a-Fe65Ta11B24 (at.%)
functional: ML-r2SCAN
remark: a learned potential made the glass
energy of formation ΔE_f: -0.01 eV per atom

Fm-3m CoSi2(110) deposited on Fm-3m CdF2(110)
functional: ML-r2SCAN+rVV10
remark: this method failed a lab check
work of interfacial separation: 1.46 J/m2

Sb4In5Sn2 (P2/m)
functional: ML-r2SCAN
estimated VBM–CBM gap: 0.00 eV

PdCu3/InAlAs2(001) metal-semiconductor junction
functional: ML-r2SCAN with HSE06 band edges
remark: this method failed a lab check
Schottky barrier height for electrons: 0.62 eV

stack with a mixed oxide of dysprosium (50%) and polonium (50%) between amorphous SiO2 and amorphous HfO2
functional: ML-r2SCAN
remark: a learned potential made the glass; this method failed a lab check; the HfO2 is largely crystalline
ΔV_th: -0.721 V

MgBiO3 (P2_1/c)
functional: ML-r2SCAN+U
m_e*: 1.02 m_0

Mg5Pd3 (R3m)
functional: ML-r2SCAN
estimated VBM–CBM gap: 0.00 eV

HgRbF3 (Pm-3m)
functional: ML-r2SCAN
remark: without LO-TO splitting
top zone-centre optical mode: 370 1/cm

NaNbB4O9 (I4/m)
functional: ML-r2SCAN
average lattice thermal conductivity κ_L at 300 K without isotope scattering (Boltzmann transport equation, r2SCAN): 2.02 W/(m K)

I-43d Bi4Si3O12(110)/Pnma Sb2Se3(100)
functional: ML-r2SCAN+rVV10 with HSE06 band edges
valence band offset of the film with respect to the substrate: -1.89 eV

Ba2Tb3Mg6B7Mo (P4/mmm)
functional: ML-r2SCAN
ħω_p: 2.85 eV

Ir with Na in solid solution (650 K)
functional: ML-r2SCAN
GB segregation free energy: -0.92 eV